Estimated by a model fitted to DFT

| Compound | Theory | Remark | Result |
|---|---|---|---|
| HfN(110) (rock salt type) covered by CuPd(110) | ML-predicted r2SCAN+rVV10 | this method has passed no lab check, and failed one on pairs that react | reversible work per unit area to separate the interface into two free surfaces 3.69 J/m² |
| Pbam Y4C5(010)/Pm-3m RuAl(111) | ML-predicted r2SCAN+rVV10 | - | work per unit area to separate the interface into two free surfaces 4.64 J/m² |